# Surrogate-model predictions for possibly hypothetical materials

crystal & space group & case & functional & surface energy γ [J/m²] \\
\hline
CuAl & P4/mmm & (100) surface & ML-DFT (r2SCAN) & 1.3 \\
Mn3Pt2In & Cmmm & (110) surface & ML-r2SCAN+rVV10 & 1.8 \\
Cd1 Rb2 Se4 Sn1 & No. 121 & (110) surface plane & ML-DFT (r2SCAN) & 0.3 \\
Al1 La1 O6 Sr1 Ti1 & No. 146 & (02-21) surface plane & ML-DFT (r2SCAN) & 1.5 \\
Ag2Th2N2TeS & P4mm & (001) surface & ML-DFT (r2SCAN) & 0.7 \\
Au2 Ru1 Se3 & No. 29 & (100) surface plane & ML-r2SCAN+rVV10 & 0.6 \\
Ti3Zr2Cu3 & P63/mcm & (11-24) surface & ML-DFT (r2SCAN) & 1.9 \\
Ba1 Na2 S4 Sn1 & No. 121 & (110) surface plane & ML-r2SCAN+rVV10 & 0.6 \\